Estimates, from a fitted model

ML-estimated highest Γ-point phonon frequency [cm-1]
Ag3Ir2O6Rb | 671
Cl6Cs2InRb | 307
Ag6Li2Se12TeW3 | 374
NiO8Rb2W2 | 957
Al2Ge0.1H4O9Si1.9 | 2648
Cu2LaSb2 | 183
C2F3NS | 1923
C2ISn | 1316
Ge2LaOs2 | 276
P-3c1 Mn4Nb2S9 | 400
CuGeK2S4 | 430
Be2Ge2Yb | 498
B12Cu2Li2O21 | 1603
PrSi0.6B0.4Ge | 577
AlFGeZn | 384
AlAs0.15Sb0.85 | 352
MnHO4 | 1833
Sn0.08Cr0.92Te | 240
TaGeN | 569
AgSi3Sr2 | 396
Li3S4V | 516
O9Si3TaTl | 1187
Ni2O12Y5 | 681
Fe3Rb2Se4 | 288